Predictions of a model fitted to DFT for known or invented materials (not first-principles results):

hexagonal CaNiV (P-62m, #189) by ML-r2SCAN meta-GGA → elastic stiffness constant C44 35.4 GPa
triclinic MgAl2Si10O24 (P1, #1) by ML-r2SCAN with spin–orbit coupling → r²SCAN energy gap with spin-orbit interaction 5.46 eV
tetragonal Al2Te2S (I41md, #109) by ML-r2SCAN+rVV10 → highest phonon frequency ω_max 502 1/cm
Ca3Mg9In2P10 (P-3m1) by ML-r2SCAN meta-GGA → polaron mass for holes 0.77 m0
HgCdHfS4 (Imma) by ML-r2SCAN meta-GGA → m*h,∥c 0.84 m0
orthorhombic Ge7SiS5 (Cmcm, #63), neutral germanium vacancy (V_Ge), Ge-rich by ML-r2SCAN meta-GGA → unrelaxed defect formation energy 2.02 eV
MgPd2Fe (Fm-3m) by ML-r2SCAN meta-GGA → imaginary permittivity ε″ at 633 nm 15.5
orthorhombic Th4Ti3Sb (Cmmm, #65) by ML-r2SCAN meta-GGA → Young's modulus (Y) 88 GPa
CdP2H8C3O5 (I212121) by ML-r2SCAN+rVV10 and r2SCAN → elastic stiffness constant C66 11.5 GPa
ScSn2Bi3 (P-3m1) by ML-r2SCAN+rVV10 → crystal binding energy relative to isolated atoms 3.32 eV/atom
monoclinic Tl6Se5 (C2/m, #12), at 300 K by ML-r2SCAN+rVV10 → specific-heat-weighted anharmonic phonon linewidth in percent of frequency 7.90
tetragonal LaCo4Ga4 (I4/m, #87) by ML-r2SCAN meta-GGA → DOS at the Fermi level 0.449 per eV per atom
triclinic Ba3Sr3Ac4O12 (P1, #1) by ML-r2SCAN meta-GGA → real part of the refractive index 1.96
triclinic Nb3W2Mo2 (P-1, #2) by ML-r2SCAN meta-GGA → C_abs/V of a small sphere in water (700–1350 nm) 3.77 μm²/μm³
monoclinic NaHg3Cu4Te2O12 (C2/m, #12), at 300 K by ML-r2SCAN meta-GGA → median phonon mean free path for heat conduction 13.0 nm
MgCo3B (Pm-3m) by ML-r2SCAN meta-GGA → largest atomic magnetic moment 1.45 Bohr magnetons
tetragonal Ni2FeAl8 (P4/mmm, #123) by ML-r2SCAN meta-GGA → Fermi-level density of states 0.292 per eV per atom
monoclinic TlK2CeBr6 (P21/c, #14) by ML-r2SCAN+U shifted to the HSE06 gap → refractive-index anisotropy at 589 nm 0.0118
Ti3PdAu2 (P4/mmm) by ML-r2SCAN meta-GGA → R_min at the reflectivity dip 42.9 %
orthorhombic BaZrSe3 (C2221, #20) by ML-r2SCAN+rVV10 → daylight transmittance of a 10 nm film 54.5 %
orthorhombic SrCu4As (Cmmm, #65) by ML-r2SCAN meta-GGA → C_abs/V of a small sphere in water (700–1350 nm) 7.24 μm²/μm³
monoclinic CsNH2 (P21/m, #11) by ML-r2SCAN+rVV10 → elastic stiffness constant C13 9 GPa
SnMo6S8 Chevrel phase by ML-r2SCAN meta-GGA → F_vib(600 K) -109 meV per atom
trigonal Sr2Au6Ga (P-3m1, #164) by ML-r2SCAN meta-GGA → width of the hyperbolic frequency range 0.000 eV
SrCaAl4Zn2Cu4 (P4/mmm) by ML-r2SCAN meta-GGA → average elastic wave velocity vm 3.11 km/s
orthorhombic CaZnCrO5 (Cmcm, #63) by ML-HSE06 hybrid DFT → estimated direct band gap 2.99 eV
monoclinic PbHfO4 (P2/c, #13) by ML-HSEsol → mass density 9.8 g/cc
rhombohedral Li8As2Te (R-3m, #166), silicon dopant on a tellurium site (Si_Te), in the growth that favours it most by ML-r2SCAN with HSE06 band edges (remark: further charges may be stable) → formation energy E_f of the defect with charge -1 for a Fermi level at the top of the valence band 2.31 eV
orthorhombic AlPdNiIn5 (Imm2, #44) by ML-r2SCAN meta-GGA → spectral reflectance R(λ) at 450 nm 66.5 %
monoclinic CaPrH5 (P21/c, #14) by ML-r2SCAN meta-GGA → vibrational frequency with the highest IR intensity 597 1/cm
BaPd4F12 (Im-3) by ML-r2SCAN meta-GGA → spectral reflectance R(λ) at 450 nm 29.8 %
tetragonal BaSr2Mg (P4mm, #99) by ML-r2SCAN meta-GGA → opaque-surface solar absorptance α_sol 36.7 %